{"formula": "AgCuCdGeSe₄", "sg": "I4̄", "case": "Sr substitutional on Ag", "xc": "ML-DD-RSH-CAM", "remark": "further charges may be stable", "transition level ε(+1/0) measured from the VBM [eV]": 1.10}
{"formula": "CuGaS₂", "sg": "Pna2₁", "case": "Si substitutional on Ga", "xc": "ML-DD-RSH-CAM", "remark": "further charges may be stable", "transition level ε(+1/0) measured from the VBM [eV]": 2.73}
{"formula": "LaOF", "sg": "P4/nmm", "case": "Br substitutional on O", "xc": "ML-r²SCAN with HSE06 band edges", "remark": "further charges may be stable", "transition level ε(+1/0) measured from the VBM [eV]": 5.23}
{"formula": "GaRhS₃", "sg": "Pnma", "case": "Nd substitutional on Ga", "xc": "ML-r²SCAN+rVV10 with HSE06 band edges", "remark": "further charges may be stable; 4f levels left out", "transition level ε(+1/0) measured from the VBM [eV]": 0.28}
{"formula": "GaInP₂", "sg": "I4̄2d", "case": "P on the Ga site", "xc": "ML-r²SCAN with HSE06 band edges", "remark": "further charges may be stable", "transition level ε(+1/0) measured from the VBM [eV]": 1.13}
{"formula": "Ga2O3", "sg": "R-3c", "case": "interstitial Li", "xc": "ML-r²SCAN with HSE06 band edges", "remark": "further charges may be stable", "transition level ε(+1/0) measured from the VBM [eV]": 4.59}
{"formula": "Cu₃PSe₄", "sg": "I4̄2m", "case": "Al substitutional on Cu", "xc": "ML-HSE06 hybrid DFT", "remark": "further charges may be stable", "transition level ε(+1/0) measured from the VBM [eV]": 0.71}
{"formula": "CuGa₂AsSe₂", "sg": "I4̄m2", "case": "F substitutional on Se", "xc": "ML-HSE06 hybrid DFT", "remark": "further charges may be stable", "transition level ε(+1/0) measured from the VBM [eV]": 0.84}
{"formula": "B₂Te₃", "sg": "P3̄m1", "case": "interstitial B", "xc": "ML-r²SCAN with HSE06 band edges", "remark": "further charges may be stable", "transition level ε(+1/0) measured from the VBM [eV]": 0.56}
{"formula": "InAlP2", "sg": "P-4m2", "case": "P vacancy", "xc": "ML-HSE06 hybrid DFT", "remark": "further charges may be stable", "transition level ε(+1/0) measured from the VBM [eV]": 1.59}
{"formula": "WO₂", "sg": "P6̄m2", "case": "Sb substitutional on W", "xc": "ML-HSE06 hybrid DFT", "remark": "further charges may be stable", "transition level ε(+1/0) measured from the VBM [eV]": 0.44}
{"formula": "Ba₂CaAl₂As₄", "sg": "C2/m", "case": "La substitutional on Ba", "xc": "ML-HSE06 hybrid DFT", "remark": "further charges may be stable", "transition level ε(+1/0) measured from the VBM [eV]": 0.79}